Machine-learning estimates, not calculations

wurtzite gallium nitride, Mo dopant on a Ga site adjacent to a Ge dopant on a Ga site by ML-hybrid DFT (HSE06) => binding energy (energy cost of separating the pair) for p-type limit, EF = Ev -1.46 eV
zinc-blende gallium phosphide, Ge_i migration, neutral by ML-estimated hybrid DFT (HSE06) => migration barrier 0.85 eV
diamond cubic silicon [#227], interstitial Na atom adjacent to a substitutional Zn atom by ML-estimated hybrid DFT (HSE06) => binding energy (energy cost of separating the pair) for Zn_Si (q = -2) + Na_i (q = +1) ⇌ (Zn_Si–Na_i) (q = -1) 1.12 eV
hexagonal La2O3 [P-3m1], C on La's site next to Sr on La's site by ML-predicted hybrid DFT (HSE06) (remark: shallow levels aren't counted) => (4-/6-) thermodynamic transition level below the conduction band edge 0.81 eV
baddeleyite-type hafnium oxide, interstitial K atom adjacent to a S dopant on an O site by surrogate hybrid DFT (HSE06) (remark: shallow levels aren't counted) => (5+/3+) thermodynamic transition level below the conduction band edge 4.4 eV
4H-silicon carbide [#186], Pt dopant on a Si site adjacent to a Cl dopant on a C site by ML-predicted hybrid DFT (HSE06) => binding energy (energy cost of separating the pair) for Cl_C (q = 0) + Pt_Si (q = -2) ⇌ (Cl_C–Pt_Si) (q = -2) 3.14 eV
bixbyite indium oxide, Na dopant on an In site adjacent to an Al dopant on an In site by surrogate hybrid DFT (HSE06) (remark: shallow levels aren't counted) => (-/2-) thermodynamic transition level above the valence band edge 1.39 eV
alpha-alumina, W dopant on an Al site adjacent to a Li dopant on an Al site by estimated hybrid DFT (HSE06) => binding energy (energy cost of separating the pair) for p-type limit, EF = Ev -0.38 eV
2H-WSe2 [P63/mmc], Si on W's site next to Ta on W's site by ML-predicted hybrid DFT (HSE06) => binding energy (energy cost of separating the pair) for Si_W (q = 0) + Ta_W (q = -1) ⇌ (Si_W–Ta_W) (q = -1) 0.02 eV
HZO [#7], S dopant on an O site adjacent to a La dopant on a Hf site, an ordered alloy by surrogate hybrid DFT (HSE06) => binding energy (energy cost of separating the pair) for La_Hf (q = +1) + S_O (q = +6) ⇌ (La_Hf–S_O) (q = +7) 1.32 eV
tetragonal strontium titanate, interstitial Fe atom adjacent to a W dopant on a Sr site by ML-hybrid DFT (HSE06) => binding energy (energy cost of separating the pair) for W_Sr (q = +3) + Fe_i (q = +1) ⇌ (W_Sr–Fe_i) (q = +4) 0.3 eV
zinc-blende indium phosphide, He_i migration, neutral by ML-DFT (r2SCAN) => migration barrier 0.8 eV
zinc-blende aluminum arsenide [#216], interstitial H atom adjacent to a Ti dopant on an Al site by ML-hybrid DFT (HSE06) => binding energy (energy cost of separating the pair) for neutral pair from neutral constituents 1.49 eV
β-gallium oxide [#12], Re dopant on a Ga site adjacent to a F dopant on an O site by surrogate hybrid DFT (HSE06) (remark: shallow levels aren't counted) => (2+/+) thermodynamic transition level above the valence band edge 3.05 eV
rutile germanium dioxide [#136], interstitial H atom adjacent to an interstitial H atom by surrogate hybrid DFT (HSE06) => binding energy (energy cost of separating the pair) for H_i (q = +1) + H_i (q = +1) ⇌ (H_i–H_i) (q = +2) -0.22 eV
α-quartz SiO2 [P3221], Sn on Si's site next to a vacancy of Si by surrogate hybrid DFT (HSE06) => binding energy (energy cost of separating the pair) for neutral pair from neutral constituents 1.53 eV
sinoite (disilicon dinitride oxide), Sn dopant on a Si site adjacent to a Se dopant on an O site by surrogate hybrid DFT (HSE06) (remark: shallow levels aren't counted) => (+/0) thermodynamic transition level above the valence band edge 1.15 eV
ZnTe [F-43m], Br migration by the interstitial mechanism, zinc-blende, charge -1 by ML-DFT (r2SCAN) => migration barrier 1 eV
monoclinic zirconia [#14], interstitial Co atom adjacent to a Ta dopant on a Zr site by ML-estimated hybrid DFT (HSE06) (remark: shallow levels aren't counted) => (3+/2+) thermodynamic transition level above the valence band edge 2.42 eV
wurtzite AlN [P63mc], Sc on Al's site next to Ta on Al's site by estimated hybrid DFT (HSE06) => binding energy (energy cost of separating the pair) for neutral pair from neutral constituents 0.42 eV
rhombohedral lanthanum aluminate [#167], interstitial F atom adjacent to a W dopant on an Al site by estimated hybrid DFT (HSE06) (remark: shallow levels aren't counted) => (3+/2+) thermodynamic transition level above the valence band edge 0.23 eV
hafnon (hafnium silicate), W dopant on a Hf site adjacent to a Ti dopant on a Hf site by ML-estimated hybrid DFT (HSE06) => binding energy (energy cost of separating the pair) for Ti_Hf (q = 0) + W_Hf (q = +2) ⇌ (Ti_Hf–W_Hf) (q = +2) -0.03 eV
IGZO [#10], Be dopant on an In site adjacent to an Ag dopant on an In site, an ordered alloy by ML-predicted hybrid DFT (HSE06) (remark: shallow levels aren't counted) => (+/0) thermodynamic transition level above the valence band edge 0.43 eV
Sc2O3 [Ia-3], Fe migration by the interstitial mechanism, bixbyite, charge +1 by estimated DFT (r2SCAN) => migration barrier 1.16 eV